Throughout this document, values are a machine-learned model's estimates of what the named functional would produce, not calculations or measurements. Some random noise has been added.

The ML-predicted r2SCAN number for the segregation energy (best interface site versus semiconductor bulk, negative values favour pile-up) of an extra C atom between lattice sites at the buried interface of La4Rh3 (relaxed from COD 1541074)-covered Si(111) (remark: an idealized interface) is about -2.34 eV.
As for substitutional F on the O site as a nearest neighbour of Sb occupying one O site in bixbyite Sc2O3 (remark: all defects neutral), the pairwise binding energy with ML-predicted HSE06 comes out at 2.40 eV.
ML-predicted HSE06 puts the association energy (energy released on pairing, with all species neutral) for SiGe, ordered as zinc blende (the real alloy is random) containing a single Cr atom replacing Si and an extra B atom between lattice sites as nearest neighbours at about 2.6 eV.
If you need the segregation energy (energy change on moving the dopant from inside the semiconductor to its most stable interface site) for amorphous La0.6Al0.4O1.5 on Ge(001) with substitutional C at the interface (remark: an idealized interface; a learned potential made the glass), ML-predicted r2SCAN gives -1.1 eV.
With the ML-predicted HSE06 functional, the pairwise binding energy for the 1NN complex of one Re atom in place of a host La atom with the Br-on-O substitution in hexagonal La2O3 (remark: all defects neutral) works out to 1.47 eV.
The short answer is that the ML-predicted HSE06 complex binding energy (sum of the two neutral formation energies minus that of the neutral pair) for the Fe_i defect next to Na at an interstitial site in zinc-blende ZnSe is 1.2 eV.
For Re substituting for Ge with Be occupying one Ge site as its nearest neighbour in SiGe, ordered as zinc blende (the real alloy is random), we find the ML-predicted HSE06 pair binding energy (neutral charge states, negative if unbound) to be about 0.2 eV.
